intermetallic La2Pt4Al3 (space group Cmce)
functional: ML-r2SCAN meta-GGA
interband contribution to ε2 at 0.75 eV: 51

Zr2ScZn2Ga6 (space group P4/mmm)
functional: ML-r2SCAN meta-GGA
interband contribution to ε2 at 0.75 eV: 25

Zr7In2 (space group P-31m)
functional: ML-r2SCAN meta-GGA
interband contribution to ε2 at 0.75 eV: 59

intermetallic La4ScAg (space group P4/mmm)
functional: ML-r2SCAN meta-GGA
interband contribution to ε2 at 0.75 eV: 49